In place of calculations or measurements, all entries below give a machine-learned model's estimate of what the named method would yield. Some random noise has been added.

For Pt(111) in contact with RuO2(100) (rutile structure) across an interface containing Cl at 2.9 atoms per nm² (remark: this method has passed no lab check, and failed one on pairs that react), the separation energy per unit area (after relaxation, impurity kept on the side that minimizes the energy) expected from ML-predicted r2SCAN+rVV10 is 0.9 J/m2.
In ML-predicted r2SCAN, the work of separation associated with the Cd(0001)-on-B-ended aluminium diboride-type AlB2(0001) interface carrying 3.7 atoms of O per square nanometre (remark: not checked against measurements) is 0.8 J/m2.
Estimated pairwise binding energy for the nearest-neighbour configuration of vanadium at an interstitial site and the H-on-O substitution in LaAlO3 (R-3c) (remark: all defects neutral) (ML-predicted HSE06): 2.3 eV.
Within ML-predicted HSE06, the pairwise binding energy for Si2N2O (Cmc21) containing the Fe_Si substitutional defect and one C atom in place of a host N atom as nearest neighbours (remark: all defects neutral) comes to about 2.4 eV.
ML-predicted r2SCAN | the Ga/Si(001) interface with Hf at an interstitial site (remark: an idealized interface) | segregation energy (final minus initial energy as the dopant leaves the semiconductor interior for the best interface site) | -2.2 eV
The interface segregation energy obtained with ML-predicted r2SCAN for Cr at an interstitial site at the plane of contact between HfRh and Si(111) (remark: an idealized interface) is -2.86 eV.
Evaluating the binding energy (separated minus paired, all defects neutral) for a defect pair in HfZrO4 with the Te-on-O substitution next to the Zn interstitial with ML-predicted HSE06 gives 0.3 eV.
The table lists the ML-predicted r2SCAN interface segregation energy (lowest-energy interface site minus semiconductor bulk site) for the B_i defect at the interface that Si(111) forms with Li (remark: an idealized interface) as about -3.6 eV.
With exchange and correlation described by ML-predicted HSE06, the interstitial trapping energy for the Mo interstitial held at the dopant-decorated vacancy Te2V in Ge (Fd-3m) (remark: all defects neutral) is 2.07 eV.
The ML-predicted r2SCAN functional places the best-site segregation energy for a single Ru interstitial where Cu meets Ge(001) (remark: an idealized interface) at -2.7 eV.
